Estimated by a model fitted to DFT

formula	method	remark	ideal work of separation [J m⁻²]
cubic GaAs (110) on top of orthorhombic Ag₂SO₄ (011)	ML-r2SCAN+rVV10	-	1.1
I41/amd YPO4(110) on Pnma Ca2Ge(100)	ML-r2SCAN+rVV10	-	0.68
cubic NbC (100) on top of cubic Laves phase YRh₂ (111)	ML-r2SCAN+rVV10	-	2.77
tetragonal Nb₄O₅ (201) on top of hexagonal Pr (0001)	ML-r2SCAN+rVV10	-	2.21
rock-salt ThGe (100) on top of cubic PrN (100)	ML-r2SCAN+rVV10	this method failed a lab check: work of separation	1.25
body-centered cubic V (111) on top of rhombohedral RbLuO₂ (10-14)	ML-r2SCAN+rVV10	this method failed a lab check: work of separation	1.57
trigonal Ge₂Sb₂Te₅ (0001) on top of cubic Li₂Se (111)	ML-r2SCAN+rVV10	-	0.3
inverse perovskite Ti₃InN (100) on top of orthorhombic PtGeSe (100)	ML-r2SCAN+rVV10	this method failed a lab check: work of separation	2.62
P4/mbm YB4(100) on P21/m MoTe2(001)	ML-r2SCAN+rVV10	-	0.98
Cmmm CdUO4(010) on P42/mnm RuIn3(001)	ML-r2SCAN+rVV10	-	0.92
cubic YB₁₂ (100) on top of cubic Cs₂SnCl₆ (100)	ML-r2SCAN+rVV10	this method failed a lab check: work of separation	0.28
tetragonal Fe₂B (101) on top of monoclinic TaS₃ (10-1)	ML-r2SCAN+rVV10	-	1.45
C49 ZrSi₂ (001) on top of monoclinic In₆S₇ (001)	ML-r2SCAN+rVV10	this method failed a lab check: work of separation	1.24
W (110) on a tugarinovite-type MoO₂ (100) substrate	ML-r2SCAN+rVV10	this method has passed no lab check, and failed one on pairs that react	2.8
cubic Ag₂O (100) on top of orthorhombic PtO₂ (100)	ML-r2SCAN+rVV10	-	2.3
delafossite PtCoO₂ (11-20) on top of trigonal SiTe₂ (0001)	ML-r2SCAN+rVV10	-	1.26
P63/mmc NbSe2(0001) on I41/amd YSi2(101)	ML-r2SCAN+rVV10	-	1.34
cubic YIr₂ (111) on top of cubic RuTe₂ (111)	ML-r2SCAN+rVV10	this method failed a lab check: work of separation	2.9
face-centered cubic Pt (100) on top of cubic ScPd₃ (110)	ML-r2SCAN+rVV10	-	4.36
cubic TaN (100) on top of thortveitite-type In₂Si₂O₇ (010)	ML-r2SCAN+rVV10	this method failed a lab check: work of separation	2.56
P63/mmc Ti2AlN(0001) on I-42m NiSi3P4(100)	ML-r2SCAN+rVV10	this method failed a lab check: work of separation	3.57
NiAl (110) on a ZrO2-ended cubic perovskite-type BaZrO₃ (001) substrate	ML-r2SCAN+rVV10	this method failed a lab check: a work of adhesion's change between two substrates	1.26
cubic TiRu (110) on top of hexagonal Cd (0001)	ML-r2SCAN+rVV10	-	2.36
hexagonal Zr₃Al₃C₅ (0001) on top of cubic Li₂S (110)	ML-r2SCAN+rVV10	this method failed a lab check: work of separation	1.06
body-centered cubic Mo (111) on top of orthorhombic TlF₃ (101)	ML-r2SCAN+rVV10	this method failed a lab check: work of separation	4.63
cubic CdSe (110) on top of hexagonal ZnO (10-10)	ML-r2SCAN+rVV10	-	0.69
Im-3m Fe(110) on P212121 Ag2GeO3(001)	ML-r2SCAN+rVV10	this method failed a lab check: work of separation	2.58
TiSi₂ (001) (Cmcm) on top of TaN (10-10) (P-6m2)	ML-r2SCAN+rVV10	-	2.34
rhombohedral CaPtF₆ (01-12) on top of tetragonal Ga₂AsP (100) [zincblende (110)]	ML-r2SCAN+rVV10	-	0.64
wurtzite-stannite Cu₂CdSiS₄ (010) on top of tetragonal Bi₂O₂Se (101)	ML-r2SCAN+rVV10	-	0.41
tetragonal TiAl (101) on top of tetragonal BaSe₃ (100)	ML-r2SCAN+rVV10	this method failed a lab check: work of separation	2.52
P-3m1 CaI2(0001) on P-3m1 Sm2O2S(0001)	ML-r2SCAN+rVV10	-	0.26